Surrogate-model predictions

cubic Au (100) grown on cubic LaPd3 (100) was studied in ML-r²SCAN+rVV10, where its W_sep equals 3.4 J m⁻².
Within ML-r²SCAN+rVV10, orthorhombic ScAlN2 (110) [wurtzite (10-10)] grown on rhombohedral ScAlCO (01-12) is found to have a W_sep of 1.71 J m⁻².
Within ML-r²SCAN+rVV10, hexagonal Zr (10-11) grown on tetragonal Gd2BiO2 (001) is found to have a W_sep of 2.91 J m⁻².
Within ML-r²SCAN+rVV10, cubic LaS (100) grown on cubic BaS (100) (remark: this method failed a lab check: work of separation) is found to have a W_sep of 0.47 J m⁻².
Fm-3m Rh(100) on I-42d AgAlS2(103) was studied in ML-r²SCAN+rVV10 (remark: this method failed a lab check: work of separation), where its W_sep equals 2.55 J m⁻².
orthorhombic Rb2Se3 (010) grown on monoclinic Sr2B2O5 (001) was studied in ML-r²SCAN+rVV10, where its W_sep equals 0.49 J m⁻².
cubic Al (110) grown on cubic Ag (110) was studied in ML-r²SCAN+rVV10, where its W_sep equals 2.34 J m⁻².
Within ML-r²SCAN+rVV10, tetragonal Sn (110) grown on tetragonal MoSi2 (001) is found to have a W_sep of 1.58 J m⁻².